Estimates, from a fitted model

Each compound, then its ML-estimated room-temperature thermal conductivity [W m⁻¹ K⁻¹]
Zr₃Co₃Sb₄ is 6.1
NaBiBr₄O₁₂ is 1.0
InAlO₃ (R3̄c) is 12
Sr₂CrH₂Se₅F₂ (P2₁/c) is 0.9
GdSbO4 is 5.7
Ba3Ir2O7 is 2.3
CsH₅S₂Cl₂O₆ is 1.0
Ba₃Mg₆Cr₂Sb₇As is 1.4
OsF₄ (C2/c) is 3.1
BeAl₁.₉₅Cr₀.₀₅O₄ is 24
CoIr₀.₃Rh₂.₇ is 68
TmBiPt is 2.5
Gd₂Sn₂S₇ is 1.0
CaS2O5 is 2.8
Ca₃Cd₃Ag₃As₃P₂ is 1.1
Rb₃LiW₂O₈ is 1.2